Neither calculated nor measured, every value below is a machine-learned model's estimate of what the named method would find. Some random noise has been added.

The predicted interfacial work of separation (both surfaces relaxed, impurity retained by the one that binds it more strongly) for the Cr(110)/anti-CdI2-type Ta2C(01-12) stack with 5.9e14 S atoms per square centimetre between the layers (remark: this method has passed no lab check, and failed one on pairs that react), using ML-estimated r2SCAN+rVV10, is 1.8 J/m2.
If ML-estimated r2SCAN+rVV10 is used for an interface holding 9.7e14 N atoms per square centimetre between Ag(111) and Ti2N(101) (anti-rutile structure) (remark: this method has passed no lab check, and failed one on pairs that react), the resulting work of separation (relaxed separated slabs minus the joined interface, per unit area, with the impurity on its preferred side) is about 1.7 J/m².
With the ML-estimated HSE06 functional, the total binding energy (fully separated minus clustered, neutral charge states throughout) for a vacant site bordered by one Bi and two Al in substitutional positions in germanium works out to about 2.6 eV.
Estimated neutral binding energy (referenced to the two isolated neutral defects, positive if pairing is favoured) for Li at an interstitial site in the first coordination shell of substitutional C on the Ge site in quartz-type GeO2 (ML-estimated HSE06): 1.55 eV.
